K$_{0.5}$Na$_{0.5}$NbO$_{3}$/BaTiO$_{3}$ heterostructure, strained to LaScO$_{3}$ (001) by an ML model of a dielectric-dependent hybrid+SOC (remark: this method failed a lab check) -> E$_{c}$(BaTiO$_{3}$) - E$_{c}$(K$_{0.5}$Na$_{0.5}$NbO$_{3}$) 0.34 eV
PbTiO$_{3}$/La$_{0.5}$Bi$_{0.5}$InO$_{3}$ heterostructure, strained to AgNbO$_{3}$ (001) by an ML model of a dielectric-dependent hybrid+SOC (remark: this method failed a lab check) -> E$_{c}$(La$_{0.5}$Bi$_{0.5}$InO$_{3}$) - E$_{c}$(PbTiO$_{3}$) 1.33 eV
β-(Al$_{0.25}$Ga$_{0.75}$)$_{2}$O$_{3}$/β-Al$_{0.75}$In$_{0.25}$GaO$_{3}$ heterostructure, strained to β-Al$_{1.25}$In$_{0.5}$Ga$_{0.25}$O$_{3}$ (010) by an ML model of a dielectric-dependent hybrid+SOC (remark: this method failed a lab check) -> E$_{c}$(β-Al$_{0.75}$In$_{0.25}$GaO$_{3}$) - E$_{c}$(β-Al$_{0.5}$Ga$_{1.5}$O$_{3}$) 0.05 eV
PbSnO$_{3}$/KTa$_{0.75}$Nb$_{0.25}$O$_{3}$ heterostructure, strained to PbSnO$_{3}$ (001) by an ML model of a dielectric-dependent hybrid+SOC (remark: this method failed a lab check) -> E$_{c}$(KTa$_{0.75}$Nb$_{0.25}$O$_{3}$) - E$_{c}$(PbSnO$_{3}$) -0.17 eV
YInO$_{3}$/K$_{0.5}$Ag$_{0.5}$TaO$_{3}$ heterostructure, strained to Ba$_{0.5}$Pb$_{0.5}$Zr$_{0.25}$Sn$_{0.75}$O$_{3}$ (001) by an ML model of a dielectric-dependent hybrid+SOC (remark: this method failed a lab check) -> E$_{c}$(K$_{0.5}$Ag$_{0.5}$TaO$_{3}$) - E$_{c}$(YInO$_{3}$) -0.96 eV
KNbO$_{3}$/PbHfO$_{3}$ heterostructure, strained to La$_{0.5}$Bi$_{0.5}$ScO$_{3}$ (001) by an ML model of a dielectric-dependent hybrid+SOC (remark: this method failed a lab check) -> E$_{c}$(PbHfO$_{3}$) - E$_{c}$(KNbO$_{3}$) 1.11 eV
K0.5Ag0.5NbO3/KTaO3 on Sr0.5Pb0.5Hf0.5Ti0.5O3(001) by an ML model of a dielectric-dependent hybrid+SOC (remark: this method failed a lab check) -> E$_{c}$(KTaO$_{3}$) - E$_{c}$(K$_{0.5}$Ag$_{0.5}$NbO$_{3}$) 0.61 eV
β-Al$_{1.25}$In$_{0.5}$Ga$_{0.25}$O$_{3}$/β-(Al$_{0.625}$Ga$_{0.375}$)$_{2}$O$_{3}$ heterostructure, strained to β-Ga$_{2}$O$_{3}$ (001) by an ML model of a dielectric-dependent hybrid+SOC (remark: this method failed a lab check) -> E$_{c}$(β-Al$_{1.25}$Ga$_{0.75}$O$_{3}$) - E$_{c}$(β-Al$_{1.25}$In$_{0.5}$Ga$_{0.25}$O$_{3}$) 0.63 eV
SrSnO$_{3}$/PbZr$_{0.5}$Ti$_{0.5}$O$_{3}$ heterostructure, strained to BaHf$_{0.25}$Ti$_{0.75}$O$_{3}$ (001) by an ML model of a dielectric-dependent hybrid+SOC (remark: this method failed a lab check) -> E$_{c}$(PbZr$_{0.5}$Ti$_{0.5}$O$_{3}$) - E$_{c}$(SrSnO$_{3}$) 0.43 eV
La0.5Bi0.5LuO3/La0.5Y0.5InO3 on SrTiO3(001) by an ML model of a dielectric-dependent hybrid+SOC (remark: this method failed a lab check) -> E$_{c}$(La$_{0.5}$Y$_{0.5}$InO$_{3}$) - E$_{c}$(La$_{0.5}$Bi$_{0.5}$LuO$_{3}$) 0.22 eV
AgNbO$_{3}$/Y$_{0.5}$Bi$_{0.5}$ScO$_{3}$ heterostructure, strained to SrTiO$_{3}$ (001) by an ML model of a dielectric-dependent hybrid+SOC (remark: this method failed a lab check) -> E$_{c}$(Y$_{0.5}$Bi$_{0.5}$ScO$_{3}$) - E$_{c}$(AgNbO$_{3}$) 2.13 eV
LaScO$_{3}$/BaSnO$_{3}$ heterostructure, strained to BaHf$_{0.25}$Sn$_{0.75}$O$_{3}$ (001) by an ML model of a dielectric-dependent hybrid+SOC (remark: this method failed a lab check) -> E$_{c}$(BaSnO$_{3}$) - E$_{c}$(LaScO$_{3}$) -3.52 eV
β-Al$_{0.25}$In$_{0.25}$Ga$_{1.5}$O$_{3}$/β-AlGaO$_{3}$ heterostructure, strained to β-Al$_{1.5}$In$_{0.5}$O$_{3}$ ($\bar{2}$01) by an ML model of a dielectric-dependent hybrid+SOC (remark: this method failed a lab check) -> E$_{c}$(β-AlGaO$_{3}$) - E$_{c}$(β-Al$_{0.25}$In$_{0.25}$Ga$_{1.5}$O$_{3}$) 0.69 eV
La$_{0.5}$Bi$_{0.5}$ScO$_{3}$/YInO$_{3}$ heterostructure, strained to SrSnO$_{3}$ (001) by an ML model of a dielectric-dependent hybrid+SOC (remark: this method failed a lab check) -> E$_{c}$(YInO$_{3}$) - E$_{c}$(La$_{0.5}$Bi$_{0.5}$ScO$_{3}$) 0.38 eV
β-AlGaO3/β-Al1.5In0.5O3 on β-Al0.75Ga1.25O3(010) by an ML model of a dielectric-dependent hybrid+SOC (remark: this method failed a lab check) -> E$_{c}$(β-Al$_{1.5}$In$_{0.5}$O$_{3}$) - E$_{c}$(β-AlGaO$_{3}$) -0.40 eV
β-Al1.5Ga0.5O3/β-AlGaO3 on β-Ga2O3(001) by an ML model of a dielectric-dependent hybrid+SOC (remark: this method failed a lab check) -> E$_{c}$(β-AlGaO$_{3}$) - E$_{c}$(β-Al$_{1.5}$Ga$_{0.5}$O$_{3}$) -0.37 eV
BaTi0.5Ge0.5O3/PbHfO3 on SrZr0.75Sn0.25O3(001) by an ML model of a dielectric-dependent hybrid+SOC (remark: this method failed a lab check) -> E$_{c}$(PbHfO$_{3}$) - E$_{c}$(BaTi$_{0.5}$Ge$_{0.5}$O$_{3}$) 0.16 eV
K$_{0.5}$Ag$_{0.5}$Ta$_{0.5}$Nb$_{0.5}$O$_{3}$/Ba$_{0.5}$Pb$_{0.5}$ZrO$_{3}$ heterostructure, strained to Ba$_{0.5}$Pb$_{0.5}$ZrO$_{3}$ (001) by an ML model of a dielectric-dependent hybrid+SOC (remark: this method failed a lab check) -> E$_{c}$(Ba$_{0.5}$Pb$_{0.5}$ZrO$_{3}$) - E$_{c}$(K$_{0.5}$Ag$_{0.5}$Ta$_{0.5}$Nb$_{0.5}$O$_{3}$) 1.61 eV
β-(Al$_{0.625}$Ga$_{0.375}$)$_{2}$O$_{3}$/β-Ga$_{2}$O$_{3}$ heterostructure, strained to β-Al$_{1.25}$In$_{0.5}$Ga$_{0.25}$O$_{3}$ (010) by an ML model of a dielectric-dependent hybrid+SOC (remark: this method failed a lab check) -> E$_{c}$(β-Ga$_{2}$O$_{3}$) - E$_{c}$(β-Al$_{1.25}$Ga$_{0.75}$O$_{3}$) -1.27 eV
Sr$_{0.5}$Pb$_{0.5}$Sn$_{0.75}$Ti$_{0.25}$O$_{3}$/LaAl$_{0.5}$Ga$_{0.5}$O$_{3}$ heterostructure, strained to Ba$_{0.5}$Ca$_{0.5}$Zr$_{0.5}$Hf$_{0.5}$O$_{3}$ (001) by an ML model of a dielectric-dependent hybrid+SOC (remark: this method failed a lab check) -> E$_{c}$(LaAl$_{0.5}$Ga$_{0.5}$O$_{3}$) - E$_{c}$(Sr$_{0.5}$Pb$_{0.5}$Sn$_{0.75}$Ti$_{0.25}$O$_{3}$) 0.83 eV
β-Al0.75In0.5Ga0.75O3/β-Al1.5Ga0.5O3 on β-AlGaO3(001) by an ML model of a dielectric-dependent hybrid+SOC (remark: this method failed a lab check) -> E$_{c}$(β-Al$_{1.5}$Ga$_{0.5}$O$_{3}$) - E$_{c}$(β-Al$_{0.75}$In$_{0.5}$Ga$_{0.75}$O$_{3}$) 1.43 eV
β-Al$_{0.5}$In$_{0.25}$Ga$_{1.25}$O$_{3}$/β-(Al$_{0.625}$Ga$_{0.375}$)$_{2}$O$_{3}$ heterostructure, strained to β-Ga$_{2}$O$_{3}$ (010) by an ML model of a dielectric-dependent hybrid+SOC (remark: this method failed a lab check) -> E$_{c}$(β-Al$_{1.25}$Ga$_{0.75}$O$_{3}$) - E$_{c}$(β-Al$_{0.5}$In$_{0.25}$Ga$_{1.25}$O$_{3}$) 1.06 eV
AgNbO$_{3}$/K$_{0.5}$Ag$_{0.5}$Ta$_{0.75}$Sb$_{0.25}$O$_{3}$ heterostructure, strained to NdScO$_{3}$ (001) by an ML model of a dielectric-dependent hybrid+SOC (remark: this method failed a lab check) -> E$_{c}$(K$_{0.5}$Ag$_{0.5}$Ta$_{0.75}$Sb$_{0.25}$O$_{3}$) - E$_{c}$(AgNbO$_{3}$) 0.81 eV
PbZrO3/Ca0.5Pb0.5SnO3 on GdScO3(001) by an ML model of a dielectric-dependent hybrid+SOC (remark: this method failed a lab check) -> E$_{c}$(Ca$_{0.5}$Pb$_{0.5}$SnO$_{3}$) - E$_{c}$(PbZrO$_{3}$) 0.00 eV
K$_{0.5}$Ag$_{0.5}$NbO$_{3}$/AgNbO$_{3}$ heterostructure, strained to LaAl$_{0.75}$Lu$_{0.25}$O$_{3}$ (001) by an ML model of a dielectric-dependent hybrid+SOC (remark: this method failed a lab check) -> E$_{c}$(AgNbO$_{3}$) - E$_{c}$(K$_{0.5}$Ag$_{0.5}$NbO$_{3}$) -0.03 eV
Sr0.5Pb0.5Sn0.75Ti0.25O3/SrSnO3 on SrZrO3(001) by an ML model of a dielectric-dependent hybrid+SOC (remark: this method failed a lab check) -> E$_{c}$(SrSnO$_{3}$) - E$_{c}$(Sr$_{0.5}$Pb$_{0.5}$Sn$_{0.75}$Ti$_{0.25}$O$_{3}$) -0.93 eV
β-(Al$_{0.375}$Ga$_{0.625}$)$_{2}$O$_{3}$/β-Al$_{0.5}$In$_{0.25}$Ga$_{1.25}$O$_{3}$ heterostructure, strained to β-AlGaO$_{3}$ ($\bar{2}$01) by an ML model of a dielectric-dependent hybrid+SOC (remark: this method failed a lab check) -> E$_{c}$(β-Al$_{0.5}$In$_{0.25}$Ga$_{1.25}$O$_{3}$) - E$_{c}$(β-Al$_{0.75}$Ga$_{1.25}$O$_{3}$) -0.39 eV
SrZrO$_{3}$/NaSbO$_{3}$ heterostructure, strained to GdScO$_{3}$ (001) by an ML model of a dielectric-dependent hybrid+SOC (remark: this method failed a lab check) -> E$_{c}$(NaSbO$_{3}$) - E$_{c}$(SrZrO$_{3}$) -3.15 eV
Ca$_{0.5}$Pb$_{0.5}$Zr$_{0.5}$Hf$_{0.5}$O$_{3}$/PbSnO$_{3}$ heterostructure, strained to SrZr$_{0.5}$Sn$_{0.5}$O$_{3}$ (001) by an ML model of a dielectric-dependent hybrid+SOC (remark: this method failed a lab check) -> E$_{c}$(PbSnO$_{3}$) - E$_{c}$(Ca$_{0.5}$Pb$_{0.5}$Zr$_{0.5}$Hf$_{0.5}$O$_{3}$) -1.90 eV
YAl$_{0.25}$In$_{0.75}$O$_{3}$/PbZr$_{0.5}$Ti$_{0.5}$O$_{3}$ heterostructure, strained to PbHf$_{0.75}$Ti$_{0.25}$O$_{3}$ (001) by an ML model of a dielectric-dependent hybrid+SOC (remark: this method failed a lab check) -> E$_{c}$(PbZr$_{0.5}$Ti$_{0.5}$O$_{3}$) - E$_{c}$(YAl$_{0.25}$In$_{0.75}$O$_{3}$) -1.10 eV
SrHfO$_{3}$/LaAl$_{0.5}$Sc$_{0.5}$O$_{3}$ heterostructure, strained to LaScO$_{3}$ (001) by an ML model of a dielectric-dependent hybrid+SOC (remark: this method failed a lab check) -> E$_{c}$(LaAl$_{0.5}$Sc$_{0.5}$O$_{3}$) - E$_{c}$(SrHfO$_{3}$) 0.29 eV
K$_{0.5}$Ag$_{0.5}$Nb$_{0.75}$Sb$_{0.25}$O$_{3}$/PbZr$_{0.75}$Sn$_{0.25}$O$_{3}$ heterostructure, strained to BaSnO$_{3}$ (001) by an ML model of a dielectric-dependent hybrid+SOC (remark: this method failed a lab check) -> E$_{c}$(PbZr$_{0.75}$Sn$_{0.25}$O$_{3}$) - E$_{c}$(K$_{0.5}$Ag$_{0.5}$Nb$_{0.75}$Sb$_{0.25}$O$_{3}$) 1.19 eV